ML-r2SCAN+rVV10 gives Se and Hg on each other's sites in HgZnSe2 (Amm2) (charge: 0) an E_f (close antisite pair) of 2.76 eV.

ML-DFT (r2SCAN) predicts that the Ir–Sc antisite pair in Sc₁₅IrW₁₆N₄₈ (#1) (charge: 0) has an E_f (close antisite pair) of 1.34 eV.

ML-DFT (r2SCAN) predicts that the Ga–Si antisite pair in Si₃GaN₂ (#194) (charge: 0) has an E_f (close antisite pair) of 0.18 eV.

ML-DFT (r2SCAN) predicts that the Ga–Ir antisite pair in Sc₃Ir₂Ga (#123) (charge: 0) has an E_f (close antisite pair) of 0.57 eV.

ML-DFT (r2SCAN) predicts that the Y–Nb antisite pair in YNbO₄ (#15) (charge: 0) has an E_f (close antisite pair) of 2.26 eV.

ML-DFT (r2SCAN) gives the Ba–Ca antisite pair in BaCaTi₂O₆ (#123) (charge: 0) an E_f (close antisite pair) of 0.09 eV.

ML-DFT (r2SCAN) gives the Si–I antisite pair in ISi₂ (#64) (charge: 0) an E_f (close antisite pair) of 2.81 eV.

ML-DFT (r2SCAN) predicts that the Ni–Au antisite pair in BaNiAuP (#129) (charge: 0) has an E_f (close antisite pair) of 1.44 eV.

ML-DFT (r2SCAN) gives the Ga–Ir antisite pair in LaGa₅Cu₄Ir (#99) (charge: 0) an E_f (close antisite pair) of 0.78 eV.

ML-DFT (r2SCAN) gives Ir and Ca on each other's sites in Ca2Ir3As4 (Fmmm) (charge: 0) an E_f (close antisite pair) of 3.16 eV.

ML-DFT (r2SCAN) gives the Fe–Rh antisite pair in MgFeRhPd (#216) (charge: 0) an E_f (close antisite pair) of 0.42 eV.

ML-DFT (r2SCAN) gives Ag and Ga on each other's sites in Ba2AgGa3Ti4 (P-4m2) (charge: 0) an E_f (close antisite pair) of -0.07 eV.

ML-DFT (r2SCAN) predicts that Ga and Rh on each other's sites in Ta18GaCoNi3Rh17 (Cmmm) (charge: 0) has an E_f (close antisite pair) of 0.02 eV.

ML-DFT (r2SCAN) gives Ge and Si on each other's sites in V2GeSi3 (C2221) (charge: 0) an E_f (close antisite pair) of 0.01 eV.

ML-DFT (r2SCAN) gives the Ca–Ta antisite pair in Ca₂Ta₂O₇ (#36) (charge: 0) an E_f (close antisite pair) of 2.65 eV.

ML-DFT (r2SCAN) predicts that the Rh–H antisite pair in RhH₃ (#12) (charge: 0) has an E_f (close antisite pair) of 2.78 eV.